At the ML-r2SCAN level, a film of Nb on SiGe(100) shows a γ$_{int}$ of 0.01 J m-2.
According to ML-r2SCAN, a film of Ca on ZnSe(001) has a γ$_{int}$ of -4.67 J m-2.
According to ML-r2SCAN, HfC on In2AsP(110) has a γ$_{int}$ of 0.70 J m-2.
According to ML-r2SCAN, a film of RhAs on AlGaAs$_2$(110) has a γ$_{int}$ of 0.74 J m-2.
According to ML-r2SCAN, PdSb on CdZnTe2(110) has a γ$_{int}$ of 0.65 J m-2.
At the ML-r2SCAN level, a film of NiGa on Si(111), with segregated Li shows a γ$_{int}$ of 0.24 J m-2.
According to ML-r2SCAN, a film of YRh$_2$ on AlP(110) has a γ$_{int}$ of 0.29 J m-2.
At the ML-r2SCAN level, a film of Pt$_3$Si on β-Ga$_2$O$_3$(001) shows a γ$_{int}$ of 1.12 J m-2.
According to ML-r2SCAN, Ti5Si3 on ZnO(000-1) has a γ$_{int}$ of -2.13 J m-2.
At the ML-r2SCAN level, ScB12 on Ge(001) shows a γ$_{int}$ of 1.52 J m-2.
At the ML-r2SCAN level, a film of HfRu on In$_2$AsP(001) shows a γ$_{int}$ of 0.67 J m-2.
According to ML-r2SCAN, a film of Ni$_2$Ga$_3$ on GaAs(110) has a γ$_{int}$ of 1.15 J m-2.
According to ML-r2SCAN, NbPd3 on Si(001), with segregated Te has a γ$_{int}$ of 0.19 J m-2.
According to ML-r2SCAN, GdB6 on GaP(001) has a γ$_{int}$ of 0.74 J m-2.
According to ML-r2SCAN, a film of Ni on AlAs(001) has a γ$_{int}$ of 0.91 J m-2.
According to ML-r2SCAN, Ni3Ge on BAs(001) has a γ$_{int}$ of 1.06 J m-2.
According to ML-r2SCAN, a film of PdTe on InAlAs$_2$(001) has a γ$_{int}$ of 0.59 J m-2.
At the ML-r2SCAN level, MoSi2 on AlGaSb2(110) shows a γ$_{int}$ of 1.75 J m-2.
According to ML-r2SCAN, a film of MgIr$_2$ on Ge(111) has a γ$_{int}$ of 0.35 J m-2.
According to ML-r2SCAN, a film of Pt$_5$Ga$_3$ on 6H-SiC(0001) has a γ$_{int}$ of 0.77 J m-2.
At the ML-r2SCAN level, a film of LaIr$_2$ on AlSb(001) shows a γ$_{int}$ of 0.25 J m-2.
According to ML-r2SCAN, a film of ZrRu$_2$ on In$_2$AsP(110) has a γ$_{int}$ of 0.22 J m-2.
According to ML-r2SCAN, a film of V$_2$C on Cd$_2$SeTe(110) has a γ$_{int}$ of 1.48 J m-2.
According to ML-r2SCAN, ErPt2 on AlGaN2(000-1) has a γ$_{int}$ of 1.29 J m-2.